Estimates, from a fitted model

For each compound: ML-estimated enthalpy of formation from the elements [eV/at.]; ML-estimated modulus of rigidity [GPa]
Nd₂O₅Pt₂ | -2.3 64
GeSe₄Zn₂ | -0.64 25
BaLiZr2Cl11 | -2.3 11
HgN₆ | 0.75 8
Na₂O₅Zr₂ | -3.2 56
CGa₄O₄ [Cmc2₁] | -1.7 53
As₂Ti | -0.71 79
Cs₂MgS₂ | -1.5 10
LaPdSi | -1.0 32
Hf₀.₈Ti₀.₂O₀.₉₄ | -2.8 120
BaCl₄Pt | -1.7 7.4
HfMg12Si2Ge5 | -0.36 48
CdF₆Ru | -2.1 15
Ce₃GaIr₁₂Y₉ | -0.80 39
BiS₀.₅Se₀.₅I | -0.38 12
Cr₈P₅ [Pm] | -0.55 100